Calculated results with some random noise added

Formula  Symmetry  System  Theory  Remark  Result
BN  F-43m  C migration by the interstitial mechanism, zinc-blende, charge 0  approximate r2SCAN meta-GGA  -  3D migration barrier 1.81 eV
4H-SiC  -  substitutional vanadium on the Si site paired with substitutional Mg on the Si site  approximate HSE06 hybrid DFT  -  (-1/-2) thermodynamic transition level above the valence band edge 2.32 eV
monoclinic HfO2  P2_1/c, monoclinic  substitutional Ti on the Hf site paired with substitutional Lu on the Hf site  approximate HSE06 hybrid DFT  -  pairing energy (Lu_Hf^{×} + Ti_Hf^{×} -> (Lu_Hf–Ti_Hf)^{×}, energy released on pairing) 0.31 eV
alpha-Al2O3  R-3c, rhombohedral  substitutional Si on the Al site paired with substitutional N on the O site  approximate HSE06 hybrid DFT  -  (+3/+2) thermodynamic transition level above the valence band edge 0.19 eV
HfZrO4 (hafnium zirconium oxide)  Pc, monoclinic  substitutional Sr on the Hf site paired with substitutional N on the O site, atomically ordered alloy  approximate HSE06 hybrid DFT  -  pairing energy (neutral defects, energy released on pairing) 2.39 eV
wurtzite GaN  -  substitutional Sn on the Ga site paired with substitutional Sn on the Ga site  approximate HSE06 hybrid DFT  -  pairing energy (Sn_Ga^{•} + Sn_Ga^{•} + e⁻ -> (Sn_Ga–Sn_Ga)^{•}, energy released on pairing) -0.35 eV
monoclinic ZrO2  P2_1/c, monoclinic  substitutional Ta on the Zr site paired with substitutional Ca on the Zr site  approximate HSE06 hybrid DFT  the host may rearrange around Ca_Zr–Ta_Zr(+1)  (+1/-1) thermodynamic transition level above the valence band edge 0.17 eV
rock-salt MgO  -  diffusion of interstitial Ge, neutral charge state  approximate r2SCAN meta-GGA  -  2D migration barrier in the (1 1 1) plane 0.73 eV